Rough figures, taken from calculations and perturbed at random.

If you need the electron barrier from the first layer into the second for KNbO3/K0.5Ag0.5NbO3 on KNbO3(001) (remark: this method failed a lab check: barrier for electrons), approximate dielectric-dependent hybrid + SOC gives about 0.10 eV.
The entry for As in an hcp Co matrix (T = 650 K) records the approximate r2SCAN meta-GGA segregation energy at the deepest site as 0.18 eV.
The binding energy (positive if they attract) (Mg_Si(-2) + v_Si(-1) → Mg_Si–v_Si(-3)) that approximate r2SCAN meta-GGA assigns to Mg on Si's site next to a vacancy of Si in 4H-SiC (P63mc) (remark: Mg_Si–v_Si(-3) can rearrange into a lower defect; Mg_Si–v_Si can rearrange into a lower defect; v_Si can rearrange into a lower defect) is about -1.2 eV.
The short answer is that the approximate r2SCAN meta-GGA segregation energy (from the interior of Si0.5Ge0.5) for substitutional Al on Ge or Si sites at the Si0.5Ge0.5/Ge(001) interface (impurity sheet density 1.55×10¹⁴ cm⁻²) (remark: the alloy is an ordered stand-in) is about -0.2 eV.
Turning to In in place of Ge or Si at the interface of Si0.5Ge0.5 on Si(001) (0.84×10¹⁴ per cm²) (remark: the alloy is an ordered stand-in), the approximate r2SCAN meta-GGA segregation energy (from the interior of Si) amounts to about -0.3 eV.
The approximate r2SCAN meta-GGA result for the unrelaxed work of separation of crystalline Hf3ZrN4 on amorphous ZrO2 with 4.5 O/nm² between them (remark: a learned potential made the glass) is about 6.76 J/m².
The approximate HSE06 hybrid DFT functional places the binding energy (positive if they attract) (between neutral defects) for a complex of a C antisite on the Si site and a substitutional N impurity at the C site in 4H-carborundum (No. 186) at about 1.80 eV.
Note that the approximate r2SCAN+rVV10 with HSE06 band edges conduction offset (film less substrate) for the CuAlS2(101) [I-42d]/Ba4As2O(101) [I4/mmm] heterojunction is 0.19 eV.
Evaluating the work of separation for the AlSb(110) [F-43m]/Sr3BiN(110) [Pm-3m] interface with approximate r2SCAN+rVV10 gives about 0.47 J/m².
What does approximate r2SCAN+rVV10 with HSE06 band edges give for the electron barrier from the lower sheet into the upper of the 2D heterostructure W0.5Mo0.5Te2/HfS2 (remark: unreliable, as it has next to no gap)? about 1.52 eV.
Turning to B for Si in plane 2 (site 1, with 4 Si as neighbours) at a contact of amorphous Ti0.50Si0.50 on Si, sample 23, the approximate r2SCAN (VASP, unrelaxed, k points: 2) shift of the electron barrier amounts to about 0.4 eV.
Based on approximate r2SCAN meta-GGA, the migration barrier (within the (1 0 0) plane) for migration of the Ge interstitial in monoclinic zirconium oxide (No. 14, monoclinic, q = +4) is estimated at 2.8 eV.
For a complex of a substitutional Ge impurity at the Ga site and a substitutional Ti impurity at the Ga site in beta-gallia (No. 12), we find the approximate HSE06 hybrid DFT binding energy (positive if they attract) (Ge_Ga(+1) + Ti_Ga(+1) → Ge_Ga–Ti_Ga(+2)) to be about -0.56 eV.
Checked the approximate r2SCAN+rVV10 with HSE06 band edges hole barrier from the lower sheet into the upper for the 2D heterostructure MgBr2/PbI2 (remark: this method failed a lab check: barrier for holes) and got about 1.32 eV.
We consider a complex of a substitutional Ga impurity at the Mg site and interstitial H in rock-salt magnesia, for which the approximate HSE06 hybrid DFT metastable transition level below conduction band (-1/-2) is about 0.9 eV.
The approximate r2SCAN meta-GGA result for the migration barrier (in all three dimensions) of migration of the Ag_Ni–V_Ni pair in cubic nickel disilicide (No. 225, fluorite-type) (remark: In r2SCAN the search met a form with two or more host atoms on other elements' sites, 3.2 eV under the path's top) is about 3.4 eV.
We consider the GaAs/Ge(110) heterointerface, for which the approximate HSE06 hybrid DFT conduction band offset (GaAs less Ge) is 0.0 eV.
